Surrogate-model predictions

Crystal & Theory & Remark & Work of separation [J/m²] \\
\hline
tetragonal CdZnTe$_2$ (112) [zincblende (110)]/tetragonal AgGaSe$_2$ (101) & ML-estimated r2SCAN+rVV10 & - & 0.5 \\
L12 CuAu$_3$ (100)/tetragonal Ba$_2$OTe (001) & ML-estimated r2SCAN+rVV10 & this method failed a lab check: work of separation & 0.9 \\